Estimates for ideal, clean interfaces

surrogate r2SCAN+rVV10 gives a NbB$_2$(11$\bar{2}$0) [P6/mmm]/VB$_2$(10$\bar{1}$1) [P6/mmm] stack a work of separation of 3.56 J/m².
surrogate r2SCAN+rVV10 predicts that a Pt$_3$Si(11$\bar{1}$) [C2/m]/TiAl$_3$(112) [I4/mmm] stack has a work of separation of 4.08 J/m².
surrogate r2SCAN+rVV10 gives an YSi$_2$(001) [I4$_1$/amd]/TaSb$_2$(20$\bar{1}$) [C2/m] stack a work of separation of 1.27 J/m².
surrogate r2SCAN+rVV10 gives an YGe$_3$(010) [Cmcm]/CoGe$_2$(111) [Cmce] stack a work of separation of 2.49 J/m².
surrogate r2SCAN+rVV10 gives Fd-3m SrPd2(110) on Pm-3m ScPt3(110) a work of separation of 3.65 J/m².
surrogate r2SCAN+rVV10 gives Ir(111) on MgB-ended MgB2(10−14) (aluminium diboride structure) (remark: this method has passed no lab check, and failed one on pairs that react) a work of separation of 3.6 J/m².
surrogate r2SCAN+rVV10 predicts that Fm-3m Ag(100) on I4/mmm Ca4As2O(101) (remark: this method failed a lab check: work of separation) has a work of separation of 1.16 J/m².
surrogate r2SCAN+rVV10 predicts that an Ag$_2$F(01$\bar{1}$1) [P$\bar{3}$m1]/B$_4$C(010) [Cm] stack (remark: this method failed a lab check: work of separation) has a work of separation of 3.23 J/m².
surrogate r2SCAN+rVV10 predicts that a W(110) [Im$\bar{3}$m]/Nb$_2$GaC(10$\bar{1}$0) [P6$_3$/mmc] stack has a work of separation of 2.91 J/m².
surrogate r2SCAN+rVV10 gives the Ca-terminated CaTiO$_3$(010)–Os(0001) interface (remark: this method failed a lab check: a work of adhesion's change between two substrates) a work of separation of 0.95 J/m².
surrogate r2SCAN+rVV10 gives P42/mnm SnO2(110) on Cmc21 BaZnF4(010) a work of separation of 1.05 J/m².
surrogate r2SCAN+rVV10 predicts that a SrMg(100) [Pm$\bar{3}$m]/NdSb(100) [Fm$\bar{3}$m] stack has a work of separation of 1.04 J/m².
surrogate r2SCAN+rVV10 predicts that TiAl(101) on SrO(110) (rock salt structure) (remark: this method failed a lab check: a work of adhesion's change between two substrates) has a work of separation of 2.05 J/m².
surrogate r2SCAN+rVV10 predicts that a NiSi(001) [Pnma]/Pd$_7$Se$_4$(100) [P2$_1$2$_1$2] stack has a work of separation of 2.87 J/m².
surrogate r2SCAN+rVV10 gives an In(001) [I4/mmm]/Rb$_2$CaH$_4$(001) [I4/mmm] stack (remark: this method failed a lab check: work of separation) a work of separation of 0.39 J/m².
surrogate r2SCAN+rVV10 predicts that an Ag$_2$O(110) [Pn$\bar{3}$m]/SnO$_2$(110) [P4$_2$/mnm] stack has a work of separation of 1.14 J/m².
surrogate r2SCAN+rVV10 gives a Cu$_2$O(111) [Pn$\bar{3}$m]/CaCrO$_4$(110) [I4$_1$/amd] stack a work of separation of 1.19 J/m².
surrogate r2SCAN+rVV10 predicts that Fm-3m Co2MnSn(111) on P63/mmc Ru(10-10) has a work of separation of 4.85 J/m².
surrogate r2SCAN+rVV10 predicts that an YPO$_4$(100) [I4$_1$/amd]/CaO$_2$H$_2$(0001) [P$\bar{3}$m1] stack has a work of separation of 0.57 J/m².
surrogate r2SCAN+rVV10 gives a MgPd(100) [Pm$\bar{3}$m]/RbBr(110) [Fm$\bar{3}$m] stack (remark: this method failed a lab check: work of separation) a work of separation of 0.57 J/m².
surrogate r2SCAN+rVV10 gives a ZnS(0001)A [P6$_3$mc] [4H polytype]/Ca$_2$AsI(0001) [R$\bar{3}$m] stack a work of separation of 0.69 J/m².
surrogate r2SCAN+rVV10 predicts that a SrGa$_4$O$_7$(100) [C2/c]/PbO(100) [Pbcm] stack has a work of separation of 0.61 J/m².
surrogate r2SCAN+rVV10 predicts that an Y$_2$C(0001) [R$\bar{3}$m]/V$_3$B$_4$(001) [Immm] stack has a work of separation of 2.75 J/m².
surrogate r2SCAN+rVV10 predicts that R-3m PtCoO2(11-20) on Pnma CoB(001) has a work of separation of 2.84 J/m².